BaGe3Se13Tl6Zr3 in #2 by ML-HSE06 -> estimated energy gap 1.23 eV